Q: What does ML-r²SCAN+rVV10 give for trigonal Ti2O(0001) on cubic YH2(111) (remark: this method failed a lab check)?
A: The separation work is 2.56 J m⁻².

Task: estimate the ML-r²SCAN+rVV10 result for tetragonal K2MgH4(001) on monoclinic ScAl3N4(010) [wurtzite (11-20)] (remark: this method failed a lab check).
Answer: separation work 0.90 J m⁻²

Task: estimate the ML-r²SCAN+rVV10 result for P63/mmc AlTi4N3(0001) on P-3m1 MgBr2(0001) (remark: this method failed a lab check).
Answer: separation work 0.36 J m⁻²

Q: What does ML-r²SCAN+rVV10 give for orthorhombic RbO(011) on trigonal La2O3(0001) (remark: this method failed a lab check)?
A: The separation work is 0.25 J m⁻².

Q: What does ML-r²SCAN+rVV10 give for cubic C(100) on cubic GaP(110) (remark: this method failed a lab check)?
A: The separation work is 3.20 J m⁻².

Task: estimate the ML-r²SCAN+rVV10 result for orthorhombic Sc2S3(001) on hexagonal YSi2(11-20), coincidence cell 4 (remark: this method failed a lab check).
Answer: separation work 0.89 J m⁻²

Task: estimate the ML-r²SCAN+rVV10 result for Fm-3m NbN(100) on Fm-3m PbS(100) (remark: this method failed a lab check).
Answer: separation work 1.03 J m⁻²

Task: estimate the ML-r²SCAN+rVV10 result for orthorhombic MgB4(100) on rhombohedral InF3(01-12), coincidence cell 2 (remark: this method failed a lab check).
Answer: separation work 1.47 J m⁻²

Task: estimate the ML-r²SCAN+rVV10 result for I4/mmm Dy2O2Te(101) on F-43m AlSb(110) (remark: this method failed a lab check).
Answer: separation work 0.72 J m⁻²

Q: What does ML-r²SCAN+rVV10 give for C2/c V2Se9(110) on R-3m CdCN2(01-12) (remark: this method failed a lab check)?
A: The separation work is 0.33 J m⁻².

Task: estimate the ML-r²SCAN+rVV10 result for β-Li3Sb(110) on cubic BaSnO3(110), coincidence cell 2 (remark: this method failed a lab check).
Answer: separation work 1.96 J m⁻²

Task: estimate the ML-r²SCAN+rVV10 result for Pm-3m ScAl3(100) on P42/mnm SnO2(110) (remark: this method failed a lab check).
Answer: separation work 2.31 J m⁻²

Q: What does ML-r²SCAN+rVV10 give for palmierite-type Sr3V2O8(0001) on monoclinic InTaO4(110) (remark: this method failed a lab check)?
A: The separation work is 1.30 J m⁻².

Q: What does ML-r²SCAN+rVV10 give for β-SiB3(100) on cubic SrTiO3(100) (remark: this method failed a lab check)?
A: The separation work is 2.46 J m⁻².

Q: What does ML-r²SCAN+rVV10 give for monoclinic CuAl(10-1) on tetragonal Hf5Te4(110) (remark: this method failed a lab check)?
A: The separation work is 1.43 J m⁻².

Q: What does ML-r²SCAN+rVV10 give for γ-Mg2GeO4(110) on rhombohedral InF3(01-12) (remark: this method failed a lab check)?
A: The separation work is 2.18 J m⁻².

Task: estimate the ML-r²SCAN+rVV10 result for cubic YZn(110) on trigonal ZrS2(0001) (remark: this method failed a lab check).
Answer: separation work 1.77 J m⁻²

Q: What does ML-r²SCAN+rVV10 give for MAX-phase Ti2GaN(0001) on wurtzite-derived Mg2PN3(100) (remark: this method failed a lab check)?
A: The separation work is 1.95 J m⁻².

Task: estimate the ML-r²SCAN+rVV10 result for cubic LaMg2(111) on tetragonal ZnCN2(110) (remark: this method failed a lab check).
Answer: separation work 1.45 J m⁻²

Q: What does ML-r²SCAN+rVV10 give for cubic CoSi2(110) on orthorhombic Bi2SiO5(110) (remark: this method failed a lab check)?
A: The separation work is 1.45 J m⁻².

Q: What does ML-r²SCAN+rVV10 give for hexagonal WN(10-10) on cubic Si(100) (remark: this method failed a lab check)?
A: The separation work is 1.67 J m⁻².

Task: estimate the ML-r²SCAN+rVV10 result for trigonal HfS2(0001) on cubic Ca3BiN(110) (remark: this method failed a lab check).
Answer: separation work 0.81 J m⁻²

Q: What does ML-r²SCAN+rVV10 give for tetragonal Zn3P2(001) on monoclinic Al2O3(100) (remark: this method failed a lab check)?
A: The separation work is 0.44 J m⁻².

Task: estimate the ML-r²SCAN+rVV10 result for antifluorite Na2O(110) on rhombohedral double perovskite Ba2BiSbO6(10-14) (remark: this method failed a lab check).
Answer: separation work 1.20 J m⁻²

Task: estimate the ML-r²SCAN+rVV10 result for orthorhombic Sb2S3(100) on rhombohedral Sb(0001) (remark: this method failed a lab check).
Answer: separation work 0.31 J m⁻²

Q: What does ML-r²SCAN+rVV10 give for hexagonal close-packed Lu(0001) on hexagonal V2AlC(0001) (remark: this method failed a lab check)?
A: The separation work is 3.67 J m⁻².

Q: What does ML-r²SCAN+rVV10 give for Fd-3m LuIr2(110) on Fd-3m YNi2(100) (remark: this method failed a lab check)?
A: The separation work is 4.47 J m⁻².

Task: estimate the ML-r²SCAN+rVV10 result for orthorhombic perovskite BaTiO3(100) on cubic Mg2Sn(111) (remark: this method failed a lab check).
Answer: separation work 1.29 J m⁻²

Task: estimate the ML-r²SCAN+rVV10 result for tetragonal Mo2B(101) on cubic Sc2O3(110) (remark: this method failed a lab check).
Answer: separation work 1.96 J m⁻²

Q: What does ML-r²SCAN+rVV10 give for cubic CrN(100) on trigonal Sm2O2S(01-11) (remark: this method failed a lab check)?
A: The separation work is 1.17 J m⁻².

Task: estimate the ML-r²SCAN+rVV10 result for TiSi2(111) (Fddd) on cubic ZnTe(110) (remark: this method failed a lab check).
Answer: separation work 0.60 J m⁻²

Q: What does ML-r²SCAN+rVV10 give for eulytine-type Bi4Ge3O12(100) on cubic BaS(100) (remark: this method failed a lab check)?
A: The separation work is 0.82 J m⁻².